# Surrogate-model predictions

We ran ML-r2SCAN+U on K4Ni(P2O7)F2 in P1 and found that its hole mass (along c) is 16.7 m_e.

We ran ML-r2SCAN+rVV10 on platinum(111) bonded to tungsten disilicide (001) and found that its spacing is 1.84 Å.

We ran ML-r²SCAN on CrW2Se4S2 in R3m and found that its states at Fermi level is 0.128 per eV per atom.

We ran ML-r²SCAN on CuScAsS4 in Imma and found that its vibrational free energy (100 K) is 33.4 meV/atom.

When Bi(0001) on LiTaO3(10−10) (lithium niobate structure) is calculated with ML-r2SCAN+rVV10 (remark: this method failed a lab check), the contact angle is 90 degrees.

When Nb10Al3Si7P24Os15 in P63/mmc is calculated with ML-r²SCAN, the volume is 14.9 Å³ per atom.

We ran ML-r²SCAN on VCu2Ag3 in P4/mmm and found that its elastic constant (C12) is 67 GPa.

We ran ML-r²SCAN on SrTiCr5Ga3Co2 in P6/mmm and found that its absorption of a small sphere in water (700 to 1350 nm) is 4.60 μm²/μm³.

We ran ML-r²SCAN on KCr2Ga2HSO9 in P21/m and found that its mean longitudinal polar phonon is 54.7 meV.

We ran ML-r²SCAN on La2GeSe in P63/mmc and found that its states at Fermi level is 0.132 per eV per atom.

When Tm5ScN4 in R-3m is calculated with ML-r²SCAN, the elastic constant (C12) is 70 GPa.

We ran ML-r²SCAN on W7Mg5 in Cmmm and found that its interband ε2 (1.5 eV) is 30.3.

We ran ML-r²SCAN on Sc2Se2Te in C2/m and found that its Debye temperature of the mean phonon frequency is 292 K.

When TiNi6PRh4 in P1 is calculated with ML-r²SCAN, the elastic constant (C13) is 168 GPa.

When Cs5AsH2 in Cmmm is calculated with ML-r2SCAN+rVV10, the volume is 39.2 Å³ per atom.

We ran ML-r²SCAN on Gd3Al5O12 in P-1 and found that its mean phonon frequency is 420 cm-1.

We ran ML-HSE06 + spin-orbit coupling on an aluminum arsenide/ZnxCd1−xS (x = 0.4375) heterostructure, coherently strained to (110)-oriented GaAs and found that its predicted first layer's gap is 1.96 eV.

When La3PtAu3 in C2/m is calculated with ML-r²SCAN, the vibrational free energy (100 K) is 3.9 meV/atom.

When Zr3RhZn2Si3 in P-62m is calculated with ML-r²SCAN, the wavelength (dip in reflectance) is 514 nm.

We ran ML-r2SCAN+U on Mg15NiO16 in P4/mmm and found that its vibrational free energy (600 K) is -9 meV/atom.

When TaNbSi2N6 in Pbcn (absolute temperature 300 K) is calculated with ML-r²SCAN, the lattice thermal conductivity in 100 nm grains is 7.5 W/(m K).

When Sc2Ti5WN8 in P21/m is calculated with ML-r²SCAN, the reflectance (633 nm) is 77.6 %.

When Ba2Sr4Mg9O15 in C2 is calculated with ML-r2SCAN shifted to the HSE06 gap, the refractive index at 589 nm (along c) is 1.80.

When a film of P4/mmm iron platinum (101) on Pnna bismuth tantalate (010) is calculated with ML-r2SCAN+rVV10, the shortest distance across is 2.03 Å.

We ran ML-r²SCAN on V8Ga2Ge2HIr2W in R-3 and found that its lowest plasmon is 20.3 eV.

When DyAl3Ge2Ru4C in Amm2 is calculated with ML-r²SCAN, the hydrostatic bulk modulus is 177 GPa.

We ran ML-r²SCAN on CsKCuAgS4 in P1 and found that its hole polaron binding is 60 meV.

We ran ML-r2SCAN+rVV10 on tantalum(110) bonded to boron oxide (01−11) (remark: this method failed a lab check) and found that its contact angle is 133 degrees.

We ran ML-r²SCAN on Rh8MnAl in P4/m and found that its magnetisation is 0.008 T.

When C14H6Dy2K2O18 in P-1 is calculated with ML-r2SCAN + spin-orbit coupling, the valence spin splitting coefficient α is 0.0000 eV Å.

When C12H30O24Sm2 in P-1 is calculated with ML-r2SCAN+rVV10 shifted to the HSE06 gap, the Abbe number is 51.9.

When Na2SnGeP2 in Pm is calculated with ML-r2SCAN+rVV10, the hole mass (along c) is 0.45 m_e.